{"compound": "AlCuPd9Pt5W6", "space_group": "No. 25", "method": "ML-r²SCAN", "plasma frequency [eV]": 4.1}
{"compound": "amorphous Te0.61Sb0.17Si0.16Ge0.06", "method": "an ML model of a learned potential", "ρ [g/cm3]": 5.0}
{"compound": "bcc Nb(100) contact to hexagonal BaAgP(10-12)", "method": "ML-r2SCAN+rVV10 with HSE06 band edges", "remark": "this method failed a lab check", "electron Schottky barrier [eV]": 0.4}
{"compound": "Mg2ReIr3(10-11) surface", "space_group": "No. 166", "method": "ML-r²SCAN", "surface energy per unit area [J m-2]": 2.0}